These notes report only estimates from a machine-learned model of what the named methods would give, not calculations or measurements. Some random noise has been added.

The estimated r2SCAN value of the segregation energy per atom (most stable interface position minus a position inside the semiconductor) for an interstitial Al atom at the interface between YRh2 (relaxed from COD 1537870) and Si(001) (remark: an idealized interface) is -3.17 eV.
For an extra Sc atom between lattice sites at the interface that Si(001) forms with Y5Ge3 (remark: an idealized interface), we find the estimated r2SCAN segregation energy per dopant atom to be -2.0 eV.
Note that the estimated r2SCAN interfacial dopant segregation energy for an interface between YRh and Si(111) containing P substituting for Si (remark: an idealized interface) is about -1.17 eV.
For an interstitial Sc atom at the interface between TiNi and SiGe(110) (remark: an idealized interface), we find the estimated r2SCAN segregation energy (minimum dopant energy over interface sites minus its energy within the semiconductor) to be -3.4 eV.
The estimated r2SCAN value of the dopant segregation energy (best interface site relative to the semiconductor interior, negative if the interface is preferred) for the amorphous CaO/Si(001) interface with interstitial Mn (remark: an idealized interface; a learned potential made the glass) is -0.3 eV.
The segregation energy per dopant atom for one Cr atom in an interstitial position at the Si(001) face beneath a layer of Pd3B (remark: an idealized interface), according to estimated r2SCAN, is -2.07 eV.
What does estimated r2SCAN give for the segregation energy of Bi on the Si sublattice at the boundary between Si(110) and a film of IrO2 (rutile type) (remark: an idealized interface)? about -1.2 eV.
Based on estimated r2SCAN, the bulk-to-interface transfer energy (dopant energy at the best interface site minus that in the semiconductor) for one Fe atom in an interstitial position at the interface between Mo3Ge and Ge(001) (remark: an idealized interface) is estimated at -3.27 eV.
